crystal	space group	system	method	remark	(0/−1) charge transition level above the VBM [eV]
α-LaB3O6	-	nitrogen dopant on an oxygen site	ML-r2SCAN with HSE06 band edges	further charges may be stable	2.68
ZrSiO4	I41/a, no. 88	niobium dopant on a silicon site	ML-r2SCAN with HSE06 band edges	further charges may be stable	5.47
NiAgSbS3	P212121, no. 19	silicon dopant on an antimony site	ML-HSE06 hybrid DFT	further charges may be stable	0.84
Na7SbO6	R3, no. 146	nitrogen dopant on an oxygen site	ML-HSE06 hybrid DFT	further charges may be stable	2.65